Machine-learning estimates, not calculations

According to ML-estimated r2SCAN+rVV10, Pm-3m HoMg(100) on P-3m1 HfSe2(0001) (remark: this method failed a lab check: work of separation) has a W_sep of 1.8 J/m^2.
According to ML-estimated r2SCAN+rVV10, R-3m CdCN2(01-12) on I4/mmm BaO2(110) has a W_sep of 0.61 J/m^2.
At the ML-estimated r2SCAN+rVV10 level, rhombohedral KSmS2(10-14) on cubic Ar(110) shows a W_sep of 0.13 J/m^2.
According to ML-estimated r2SCAN+rVV10, cubic Pd(111) on hexagonal Si3N4(0001) (remark: this method failed a lab check: work of separation) has a W_sep of 3.04 J/m^2.